Machine-learning estimates, not calculations

crystal	space group	case	functional	result
HfZrO4	Pc	complex of Mg occupying one Hf site and Fe on the Hf sublattice at nearest-neighbour separation, an ordered alloy	estimated HSE06	energy released by the reaction Fe_Hf(0) + Mg_Hf(0) → Fe_Hf–Mg_Hf(0) 0.78 eV
wurtzite GaN	-	Re_Ga-Ga_i complex	ML-HSE06	association energy for Re_Ga(-1) + Ga_i(+1) → Re_Ga–Ga_i(0) 2.42 eV
wurtzite ZnO	-	carbon in place of one oxygen atom paired with chlorine in place of one oxygen atom	surrogate HSE06	binding energy of the neutral pair 1.14 eV
alpha-quartz SiO2	-	nearest-neighbor pair of a Cu_i interstitial and P replacing a Si atom	ML-HSE06	binding energy with the Fermi level at the valence band's top -2.03 eV